Estimates, from a fitted model

Columns: ML-estimated enthalpy of formation [eV/atom]; ML-estimated average atomic volume [Å³ per atom]
Li2U2O7, -3.1 12.6
Pu3Ta, -0.08 23
Cs4O5U, -2.5 23
USO5, -2.4 14.9
PaI3 (Cmcm), -1.2 39
PoI2, -0.22 41
Ti3UO8, -3.4 11.8
LaTh, -0.01 36